Neural-network predictions for real and hypothetical materials (not first-principles results)

We ran ML-r2SCAN, over all directions on ErHS (space group P2_1/m, #11) and found that its mean electron effective mass is 0.43 m_e.
We ran ML-r2SCAN+rVV10 on RbInSb (space group C2/m, #12) and found that its mean electron effective mass is 0.206 m_e.
We ran ML-DFT (r2SCAN) on Sb2Bi7O14 (space group P1, #1) and found that its mean electron effective mass is 3.2 m_e.
We ran ML-DFT (r2SCAN) on Sr2Zn2B6O13 (space group P-1) and found that its mean electron effective mass is 0.59 m_e.
We ran ML-r2SCAN+rVV10 on N22H18 (space group P-1, #2) and found that its mean electron effective mass is 7.9 m_e.
We ran ML-r2SCAN+U on BSiNbO6 (space group P4_2nm, #102) and found that its mean electron effective mass is 1.67 m_e.
We ran ML-r2SCAN+rVV10 on Na3MgAgBr5Cl (space group I4/mmm) and found that its mean electron effective mass is 0.35 m_e.
When CsInGe2Br6 (space group R3, #146) is calculated with ML-r2SCAN+rVV10, the mean electron effective mass is 0.57 m_e.